The reference value for the ML-estimated atomic volume of Ag1 As1 Zn1 is 18.01 Å³ per atom.